Estimates for ideal, clean interfaces

When tetragonal CuAl2(110) on a cubic ScAl3(110) substrate is calculated with surrogate r2SCAN+rVV10, the work of separation per unit area is 2.69 J/m2.
When orthorhombic Y3Ge4(001) on a cubic Ti2C(111) substrate is calculated with surrogate r2SCAN+rVV10, the work of separation per unit area is 3.33 J/m2.